These calculated values have been blurred a little, so none is exact

monoclinic HfO2 (P21/c), La on Hf's site next to Ta on Hf's site
functional: approximate HSE06
binding energy of the complex for La_Hf⁻¹ + Ta_Hf⁰ ⇌ (La_Hf-Ta_Hf)⁻¹ (isolated defects minus complex): 0.1 eV

diamond cubic Si (Fd-3m), Pt on Si's site next to S on Si's site
functional: approximate HSE06
binding energy of the complex for Pt_Si⁻¹ + S_Si⁰ + e⁻ ⇌ (Pt_Si-S_Si)⁻² (isolated defects minus complex): 1.97 eV